Machine-learning estimates, not calculations

With surrogate r²SCAN+rVV10, we obtain for a Ti(10-10)/InGaSb2(001) [zincblende (100)] stack (remark: this method failed a lab check: work of separation) a separation work of 3.34 J/m^2.

With surrogate r²SCAN+rVV10, we obtain for P42/nmc HfO2(001) on Immm K2PtS2(001) a separation work of 0.45 J/m^2.

Calculations on I41md NbP(001) on P-31m CdAs2O6(10-12) with surrogate r²SCAN+rVV10 (remark: this method failed a lab check: work of separation) yield a separation work of 2.98 J/m^2.

With surrogate r²SCAN+rVV10, we obtain for an InTaO4(110)/Cu2O(110) stack a separation work of 1.18 J/m^2.

Calculations on a Zn2SnO4(001) [spinel (100)]/GaSb(100) stack with surrogate r²SCAN+rVV10 yield a separation work of 1.51 J/m^2.

Calculations on a tetragonal HfO2(100)/BaMg2P2(10-11) stack with surrogate r²SCAN+rVV10 yield a separation work of 0.96 J/m^2.

Calculations on P42/mnm CrO2(101) on P4/mmm FePt(001) with surrogate r²SCAN+rVV10 yield a separation work of 3.15 J/m^2.

With surrogate r²SCAN+rVV10, we obtain for a Ta2C(0001)/IrSi(010) stack a separation work of 5.29 J/m^2.

With surrogate r²SCAN+rVV10, we obtain for a Dy2O3(110)/Ho2O3(110) stack a separation work of 2.81 J/m^2.

With surrogate r²SCAN+rVV10, we obtain for a Nb3Au(110)/Ni3Se2(01-12) stack a separation work of 3.61 J/m^2.

With surrogate r²SCAN+rVV10, we obtain for a Ta3B2(110)/Pd(110) stack a separation work of 5.17 J/m^2.

With surrogate r²SCAN+rVV10, we obtain for Al3Sc(111) on PtSi(011) (remark: this method has passed no lab check, and failed one on pairs that react) an ideal work of separation (W_sep) of 2.53 J/m^2.

With surrogate r²SCAN+rVV10, we obtain for a CoGa(110)/CuAlTe2(103) stack (remark: this method failed a lab check: work of separation) a separation work of 1.24 J/m^2.

Calculations on a Lu(10-10)/Sc2C(0001) stack with surrogate r²SCAN+rVV10 yield a separation work of 2.32 J/m^2.

Calculations on an Ag2O(110)/cubic CdS(110) stack with surrogate r²SCAN+rVV10 yield a separation work of 1.09 J/m^2.

Calculations on I4/m Ti5Se4(110) on Fm-3m Au(111) with surrogate r²SCAN+rVV10 yield a separation work of 1.32 J/m^2.

With surrogate r²SCAN+rVV10, we obtain for a HfSi(001)/Ti2O(0001) stack a separation work of 3.87 J/m^2.

With surrogate r²SCAN+rVV10, we obtain for P63/mmc MnAs(10-10) on I4/mmm Gd2BiO2(001) a separation work of 2.19 J/m^2.

Calculations on a hexagonal NbN(10-12)/LaS(100) stack with surrogate r²SCAN+rVV10 yield a separation work of 2.72 J/m^2.

Calculations on a Cu2SiS3(010)/InN(11-20) stack with surrogate r²SCAN+rVV10 yield a separation work of 1.22 J/m^2.

With surrogate r²SCAN+rVV10, we obtain for Cmcm HfGe2(010) on Pnma SrRuO3(010) a separation work of 4.45 J/m^2.

With surrogate r²SCAN+rVV10, we obtain for a HfN(100)/KH(100) stack (remark: this method failed a lab check: work of separation) a separation work of 0.71 J/m^2.

With surrogate r²SCAN+rVV10, we obtain for I4/mmm Ca4Sb2O(001) on P42/mnm MgSb2O6(100) a separation work of 1.2 J/m^2.

Calculations on a Pd3Sn(100)/Co2MnSi(211) stack with surrogate r²SCAN+rVV10 yield a separation work of 3.82 J/m^2.

Calculations on a TiSi2(111) [Fddd]/PdHg(110) stack with surrogate r²SCAN+rVV10 yield a separation work of 2.03 J/m^2.

With surrogate r²SCAN+rVV10, we obtain for P63/mmc Ta2GaC(0001) on Fd-3m LaRu2(100) a separation work of 4.34 J/m^2.

Calculations on a NbP(001)/tetragonal MoO2(100) stack with surrogate r²SCAN+rVV10 yield a separation work of 3.01 J/m^2.

With surrogate r²SCAN+rVV10, we obtain for Fd-3m HfMo2(100) on P63/mmc Tb(0001) a separation work of 3.78 J/m^2.

With surrogate r²SCAN+rVV10, we obtain for I41/amd Sn(101) on Im-3m Cs(110) a separation work of 0.79 J/m^2.

Calculations on a HfIr3(100)/Cr3C2(001) stack with surrogate r²SCAN+rVV10 yield a separation work of 6.36 J/m^2.

With surrogate r²SCAN+rVV10, we obtain for a Mo5Si3(110)/Mg(0001) stack a separation work of 2.26 J/m^2.

With surrogate r²SCAN+rVV10, we obtain for a VB(001)/AgAlSe2(110) stack (remark: this method failed a lab check: work of separation) a separation work of 1.79 J/m^2.